Machine-learning estimates for possibly hypothetical materials:

At the ML-HSE06 level, the CrPaO$_{4}$(010) surface in No. 12 (from the bulk band edges) shows an ionisation energy of 6.3 eV.
At the ML-r2SCAN+rVV10 level, the Tl$_{2}$SrCeS$_{4}$(131) surface in No. 10 (from the bulk band edges) shows an ionisation energy of 4.6 eV.
At the ML-r²SCAN level, the (01-12) surface of SrW6O12 in R-3 (from the bulk band edges) shows an ionisation energy of 5.4 eV.
At the ML-HSE06 level, the (H$_{3}$O)$_{2}$TiCl$_{6}$(11$\bar{2}$) surface in No. 15 (from the bulk band edges) shows an ionisation energy of 8.1 eV.
According to ML-HSE06, the (111) surface of monoclinic YNaCs2I6 in P21/c (from the bulk band edges) has an ionisation energy of 6.7 eV.
At the ML-r²SCAN level, the F$_{2}$ScN$_{3}$(30$\bar{1}$) surface in No. 15 (from the bulk band edges) shows an ionisation energy of 7.1 eV.
At the ML-HSE06 level, the Li$_{3}$Ni$_{5}$O$_{10}$(001) surface in No. 1 (from the bulk band edges) shows an ionisation energy of 6.1 eV.
At the ML-HSE06 level, the GaAlWO$_{6}$(010) surface in No. 15 (from the bulk band edges) shows an ionisation energy of 8.0 eV.
At the ML-r²SCAN level, the Sr$_{2}$MgGe$_{3}$B$_{3}$O$_{12}$(101) surface in No. 71 (from the bulk band edges) shows an ionisation energy of 5.5 eV.
At the ML-HSE06 level, the (100) surface of Rb2LiCsO4 in P21/m (from the bulk band edges) shows an ionisation energy of 3.1 eV.
At the ML-HSE06 level, the Zn$_{2}$TaN$_{3}$(21$\bar{3}$0) surface in No. 186 (from the bulk band edges) shows an ionisation energy of 5.7 eV.
At the ML-r²SCAN level, the TaBO$_{4}$(105) surface in No. 141 (from the bulk band edges) shows an ionisation energy of 8.1 eV.
At the ML-r²SCAN level, the C$_{9}$H$_{9}$ClO$_{3}$(10$\bar{1}$) surface in No. 4 (from the bulk band edges) shows an ionisation energy of 5.8 eV.
At the ML-r²SCAN level, the CdAl$_{2}$O$_{4}$(10$\bar{1}$1) surface in No. 148 (from the bulk band edges) shows an ionisation energy of 7.0 eV.
At the ML-HSE06 level, the C$_{21}$H$_{36}$O$_{8}$(010) surface in No. 1 (from the bulk band edges) shows an ionisation energy of 6.2 eV.
At the ML-HSE06 level, the CaBe$_{2}$Sb$_{2}$(10$\bar{1}$2) surface in No. 164 (from the bulk band edges) shows an ionisation energy of 4.0 eV.
According to ML-HSE06, the BaBi$_{2}$Te$_{4}$(130) surface in No. 63 (from the bulk band edges) has an ionisation energy of 4.8 eV.
At the ML-HSE06 level, the (110) surface of K2TlMoF6 in P21/c (from the bulk band edges) shows an ionisation energy of 5.0 eV.
At the ML-r2SCAN+rVV10 level, the C$_{4}$H$_{5}$KO$_{2}$(100) surface in No. 15 (from the bulk band edges) shows an ionisation energy of 5.2 eV.
According to ML-HSE06, the Ni$_{2}$GeS$_{4}$(121) surface in No. 62 (from the bulk band edges) has an ionisation energy of 6.7 eV.
According to ML-r2SCAN+rVV10, the KYSnS$_{4}$(10$\bar{1}$) surface in No. 4 (from the bulk band edges) has an ionisation energy of 5.8 eV.
According to ML-HSE06, the NaK$_{2}$Sc(PO$_{4}$)$_{2}$(20$\bar{2}$1) surface in No. 164 (from the bulk band edges) has an ionisation energy of 6.6 eV.
At the ML-r²SCAN level, the CaPr$_{2}$Ta$_{2}$N$_{6}$(001) surface in No. 139 (from the bulk band edges) (remark: 4f levels left out) shows an ionisation energy of 2.7 eV.
At the ML-HSE06 level, the NaClO$_{3}$(110) surface in No. 33 (from the bulk band edges) shows an ionisation energy of 8.1 eV.
According to ML-HSE06, the La$_{3}$Sc$_{2}$AlO$_{9}$(010) surface in No. 14 (from the bulk band edges) has an ionisation energy of 6.6 eV.
According to ML-r2SCAN+U, the K$_{4}$CoO$_{4}$(10$\bar{1}$) surface in No. 2 (from the bulk band edges) has an ionisation energy of 3.1 eV.
At the ML-r²SCAN level, the (01$\bar{1}$2) surface of icosahedral boron arsenide (B$_{6}$As) (from the bulk band edges) shows an ionisation energy of 6.2 eV.
According to ML-r²SCAN, the (10-110) surface of Ba2CaGa6O12 in R-3c (from the bulk band edges) has an ionisation energy of 6.6 eV.
At the ML-HSE06 level, the Ca(N$_{3}$)Br(001) surface in No. 11 (from the bulk band edges) shows an ionisation energy of 7.6 eV.
At the ML-HSE06 level, the Al$_{2}$BiSb(105) surface in No. 122 (from the bulk band edges) shows an ionisation energy of 4.9 eV.
At the ML-HSE06 level, the K$_{6}$Be$_{2}$GeSe$_{12}$(100) surface in No. 64 (from the bulk band edges) shows an ionisation energy of 5.1 eV.
At the ML-r2SCAN+rVV10 level, the In$_{4}$Hg$_{7}$P$_{4}$Se$_{9}$S$_{4}$(010) surface in No. 2 (from the bulk band edges) shows an ionisation energy of 5.7 eV.